Properties predicted by machine learning for materials that may not exist (not simulated directly):

crystal & symmetry & system & method & remark & result \\
\hline
Ni$_{3}$Nb$_{2}$Se$_{8}$ & Pbam, orthorhombic & Hf$_{Nb}$, in the growth that favours it most & ML-r2SCAN with HSE06 band edges & further charges may be stable & formation energy in the -1 charge state with the Fermi level at the valence band maximum 1.1 eV \\
PdP$_{4}$Al$_{4}$ & P1, triclinic & V$_{Pd}$ & ML-HSE06 & further charges may be stable & (0/−) charge transition level below the CBM 0.5 eV \\